Machine-learning estimates, not calculations

surrogate HSE06 run on polar orthorhombic hafnium oxide in Pca21, no. 29, manganese–silver defect pair (Mn_i–Ag_Hf) (remark: shallow levels aren't counted) finished: (4−/6−) level relative to the valence band maximum = 5.96 eV
ML-estimated HSE06 run on monoclinic zirconia in P21/c, no. 14, oxygen–arsenic defect pair (O_i–As_O) (remark: shallow levels aren't counted) finished: (−/3−) level relative to the valence band maximum = 3.33 eV
ML-HSE06 run on hexagonal La2O3 in P-3m1, I on O's site next to Sr on La's site (remark: shallow levels aren't counted) finished: (2+/0) level relative to the valence band maximum = 1.1 eV
ML-HSE06 run on InGaZnO4 (IGZO) in P2/m, no. 10, tantalum–germanium defect pair (Ta_Zn–Ge_In), ordered mixed crystal (remark: shallow levels aren't counted) finished: (3+/2+) level relative to the valence band maximum = 2.47 eV
ML-HSE06 run on corundum (alumina), vacancy–scandium defect pair (V_Al–Sc_Al) (remark: shallow levels aren't counted) finished: (−/2−) level relative to the valence band maximum = 1.81 eV
ML-estimated HSE06 run on zinc-blende GaAs in F-43m, Al on Ga's site next to Li on Ga's site (remark: shallow levels aren't counted) finished: (−/2−) level relative to the valence band maximum = 0.32 eV
ML-estimated HSE06 run on 4H-silicon carbide, sodium–titanium defect pair (Na_i–Ti_Si) (remark: shallow levels aren't counted) finished: (+/0) level relative to the valence band maximum = 2.44 eV
surrogate HSE06 run on β-Si3N4 in P63/m, Li on Si's site next to Si on N's site (remark: shallow levels aren't counted) finished: (+/0) level relative to the valence band maximum = 1.96 eV
ML-estimated HSE06 run on wurtzite gallium nitride, copper–aluminum defect pair (Cu_Ga–Al_Ga) (remark: shallow levels aren't counted) finished: (−/2−) level relative to the valence band maximum = 1.75 eV
ML-estimated HSE06 run on diamond cubic silicon in Fd-3m, no. 227, manganese–selenium defect pair (Mn_i–Se_Si) (remark: shallow levels aren't counted) finished: (+/0) level relative to the valence band maximum = 1.05 eV
ML-HSE06 run on β-Ga2O3 in C2/m, Fe on Ga's site next to interstitial Mn (remark: shallow levels aren't counted) finished: (2+/+) level relative to the valence band maximum = 2.54 eV
ML-predicted HSE06 run on cubic indium oxide, silicon–hafnium defect pair (Si_O–Hf_In) (remark: shallow levels aren't counted) finished: (7+/5+) level relative to the valence band maximum = 1.03 eV
ML-HSE06 run on zinc-blende SiGe, potassium–vacancy defect pair (K_i–V_Ge), ordered mixed crystal (remark: shallow levels aren't counted) finished: (0/−) level relative to the valence band maximum = 0.35 eV
estimated HSE06 run on zinc-blende ZnS in F-43m, no. 216, vacancy–selenium defect pair (V_Zn–Se_S) (remark: shallow levels aren't counted) finished: (0/−) level relative to the valence band maximum = 0.88 eV
ML-predicted HSE06 run on tetragonal germanium dioxide, oxygen–gallium defect pair (O_i–Ga_Ge) (remark: shallow levels aren't counted) finished: (−/3−) level relative to the valence band maximum = 3.49 eV
estimated HSE06 run on w-aluminum nitride, chlorine–iron defect pair (Cl_i–Fe_Al) (remark: shallow levels aren't counted) finished: (−/2−) level relative to the valence band maximum = 4.06 eV
ML-predicted HSE06 run on HfZrO4 in Pc, N on O's site next to interstitial Cu, an ordered alloy (remark: shallow levels aren't counted) finished: (0/2−) level relative to the valence band maximum = 5.02 eV
estimated HSE06 run on rutile TiO2 in P42/mnm, Br on O's site next to La on Ti's site (remark: shallow levels aren't counted) finished: (4+/2+) level relative to the valence band maximum = 0.41 eV
ML-HSE06 run on ceria (CeO2), zinc–boron defect pair (Zn_Ce–B_Ce) (remark: shallow levels aren't counted) finished: (3+/2+) level relative to the valence band maximum = 0.39 eV
ML-predicted HSE06 run on cubic Sc2O3 in Ia-3, Sn on Sc's site next to interstitial Cu (remark: shallow levels aren't counted) finished: (4+/3+) level relative to the valence band maximum = 0.16 eV
ML-HSE06 run on 2H-MoS2 in P63/mmc, In on Mo's site next to Nb on Mo's site (remark: shallow levels aren't counted) finished: (2−/3−) level relative to the valence band maximum = 0.88 eV
surrogate HSE06 run on bromellite (beryllium oxide), selenium–fluorine defect pair (Se_O–F_O) (remark: shallow levels aren't counted) finished: (3+/2+) level relative to the valence band maximum = 0.43 eV
ML-HSE06 run on HfSiO4 (hafnium silicate) in I41/amd, no. 141, zinc–yttrium defect pair (Zn_Si–Y_Hf) (remark: shallow levels aren't counted) finished: (2−/3−) level relative to the valence band maximum = 2.22 eV
ML-estimated HSE06 run on zinc-blende GaP in F-43m, Mn on Ga's site next to interstitial vanadium (V, which isn't a vacancy) (remark: shallow levels aren't counted) finished: (0/−) level relative to the valence band maximum = 1.64 eV
ML-estimated HSE06 run on 2H-WS2 in P63/mmc, C on S's site next to Zn on W's site (remark: shallow levels aren't counted) finished: (0/−) level relative to the valence band maximum = 0.57 eV
estimated HSE06 run on α-quartz silica in P3221, no. 154, gallium–arsenic defect pair (Ga_Si–As_O) (remark: shallow levels aren't counted) finished: (+/0) level relative to the valence band maximum = 2.76 eV
estimated HSE06 run on α-SnO in P4/nmm, Hf on Sn's site next to interstitial N (remark: shallow levels aren't counted) finished: (+/−) level relative to the valence band maximum = 0.33 eV
ML-predicted HSE06 run on zinc-blende aluminum arsenide in F-43m, no. 216, phosphorus–nitrogen defect pair (P_Al–N_As) (remark: shallow levels aren't counted) finished: (+/0) level relative to the valence band maximum = 0.8 eV
ML-HSE06 run on Si2N2O in Cmc21, Hf on Si's site next to P on Si's site (remark: shallow levels aren't counted) finished: (−/3−) level relative to the valence band maximum = 6.01 eV
ML-predicted HSE06 run on h-boron nitride in P63/mmc, no. 194, niobium–silver defect pair (Nb_B–Ag_B) (remark: shallow levels aren't counted) finished: (+/0) level relative to the valence band maximum = 1.5 eV